Na$_{2}$TiS$_{3}$ (C2/c) by ML-r2SCAN+rVV10 and r2SCAN => hole Frohlich coupling 1.87